Estimates, from a fitted model

Columns: ML-estimated elastic stiffness constant C12 [GPa]; ML-estimated room-temperature thermal conductivity [W/(m K)]; ML-estimated nanoindentation hardness [GPa]; ML-estimated temperature of fusion [K]
Fe0.14Co0.86 = 160, 110, 1.69, 1666
rhombohedral BaMn2Ca3H2O10 (No. 166) = 60, 2.0, 5.3, 1523
Ti(WO4)2 = 74, 3.7, 5.2, 1591
CdSe0.97S0.03 = 46, 5.0, 0.84, 1482
ZnBi2O4 = 42, 1.6, 3.28, 1150
La2.925Sr0.081Mg0.0552Ca0.0138Al1.9Si3O12 = 100, 4.0, 12.5, 1944
Co2AgF5 = 68, 2.1, 2.21, 1154
Re0.12Rh0.88 = 190, 90, 2.01, 2106
LiCdCl3 = 20, 1.1, 0.55, 705
Ca2.99Al0.11Cd0.01Ga1.89Si3O12 = 90, 5.2, 14.1, 1932
Mo3Sb5.25Te1.75 = 72, 4.2, 4.72, 1483
Li2NbCl7 = 8, 0.9, 1.13, 577
Cu0.99Au0.01 = 120, 370, 2.09, 1327
Y2B2Rh2C3 = 140, 20, 8.9, 1964
Tb2FeCo4Ge2 = 80, 11, 6.6, 1493
Ta0.56W0.44 = 180, 58, 4.88, 3077
cubic NdFePd (No. 225) = 67, 9, 3.62, 1262
cubic Co3Ge (No. 221) = 150, 26, 4.34, 1351
cubic Co0.8V0.2 (No. 229) = 140, 26, 2.77, 1528
LuPd4Pt = 130, 35, 3.76, 1957
Sr0.09La1.91CuO4 = 90, 3.2, 6.8, 1988
Te1.1Mo3S5.9 = 42, 10, 3.79, 1391
cubic In0.62SnGa0.38 (No. 227) = 33, 25, 1.31, 390
MgSnO2.55S0.45 = 100, 5.4, 6.4, 1769
ZnNiS2 = 55, 4.5, 2.41, 1357
Ni2CO4 = 100, 5.8, 6.4, 1574
rhombohedral CaZnO2 (No. 166) = 73, 5.6, 5.4, 1993
BiBr3CsI = 8, 0.23, 0.466, 716
LuPd2B2C = 170, 15, 8.5, 1971
cubic Mo3Sb6.2Te0.8 (No. 229) = 76, 3.8, 4.69, 1500
Si2N = 61, 44, 15.4, 1643